NdY2Hf6Zn3 intermetallic [P-62m, No. 189] by ML-r2SCAN (remark: 4f levels left out) => estimated Eg (with SOC) 0.0 eV
gadolinium indium fluoride (GdInF6) [R-3, No. 148] by ML-HSE06 => estimated Eg (with SOC) 8.0 eV
SiAu3 [Cmmm] by ML-r2SCAN => estimated Eg (with SOC) 0.0 eV
nickel tin arsenide (NiSn3As4) [I-42m, No. 121] by ML-r²SCAN+rVV10 => estimated Eg (with SOC) 0.0 eV
hafnium iron arsenide (Hf2FeAs) [P2/c, No. 13] by ML-r2SCAN => estimated Eg (with SOC) 0.0 eV
Ca2OS [Pmmn, No. 59] by ML-HSE06 => estimated Eg (with SOC) 3.8 eV
GaSnS2Br [P-1] by ML-r²SCAN+rVV10 => estimated Eg (with SOC) 2.1 eV
IrTeS4 [P-4m2, No. 115] by ML-r²SCAN+rVV10 => estimated Eg (with SOC) 0.0 eV
LaLiTi11 intermetallic [C2/m, No. 12] by ML-r2SCAN => estimated Eg (with SOC) 0.0 eV
KZn4AsO7 [P63mc, No. 186] by ML-HSE06 => estimated Eg (with SOC) 2.9 eV
BaAc3AsSe3S [Amm2, No. 38] by ML-r²SCAN+rVV10 => estimated Eg (with SOC) 0.8 eV
Sc3RhGa2AlBi2 [Amm2] by ML-r2SCAN => estimated Eg (with SOC) 0.0 eV
TiZrZnIn intermetallic [P4mm, No. 99] by ML-r2SCAN => estimated Eg (with SOC) 0.0 eV
cobalt americium oxide (CoAm3O6) [R-3, No. 148] by ML-r2SCAN => estimated Eg (with SOC) 0.0 eV
Tl5CrSe12O8 [Pc, No. 7] by ML-r²SCAN+rVV10 => estimated Eg (with SOC) 1.1 eV
Ba2GaSn intermetallic [P21/m, No. 11] by ML-r2SCAN => estimated Eg (with SOC) 0.0 eV
K2WO4 [Pnma] by ML-r2SCAN => estimated Eg (with SOC) 5.5 eV
iron titanium oxide (Fe3TiO8) [Immm, No. 71] by ML-r2SCAN => estimated Eg (with SOC) 0.0 eV
SrCaSn4Br4O4 [C2/m, No. 12] by ML-r²SCAN+rVV10 => estimated Eg (with SOC) 2.2 eV
calcium platinum telluride (Ca9Pt16Te9) [Pmn21, No. 31] by ML-HSE06 => estimated Eg (with SOC) 0.0 eV
gold indium germanide (Au4In3Ge3) [Cm, No. 8] by ML-r2SCAN => estimated Eg (with SOC) 0.0 eV
Y3Cu5 intermetallic [Cmcm, No. 63] by ML-r2SCAN => estimated Eg (with SOC) 0.0 eV
YPd3Ga2Rh2O12 [Pn-3, No. 201] by ML-HSE06 => estimated Eg (with SOC) 0.2 eV
Zr2Ti2Ir3Pt intermetallic [P21212, No. 18] by ML-r2SCAN => estimated Eg (with SOC) 0.0 eV
Ag2WO4 [P-1] by ML-r2SCAN => estimated Eg (with SOC) 1.7 eV
SrTiPd2Bi2 [I-42d] by ML-r2SCAN => estimated Eg (with SOC) 0.2 eV
K2YClO6 [Fm-3m, No. 225] by ML-HSE06 => estimated Eg (with SOC) 4.2 eV
Sr2IrB10 [Pbam] by ML-r2SCAN => estimated Eg (with SOC) 0.0 eV
K2Pb3ThS6 [C2/m] by ML-r²SCAN+rVV10 => estimated Eg (with SOC) 2.0 eV
LiSrScS3 [C2/m] by ML-HSE06 => estimated Eg (with SOC) 2.3 eV
Mg4Nb2In8Pd2Au3 [P-3m1] by ML-r2SCAN => estimated Eg (with SOC) 0.0 eV
Ca2Pd3Sb4 [I4/mmm] by ML-r²SCAN+rVV10 => estimated Eg (with SOC) 0.0 eV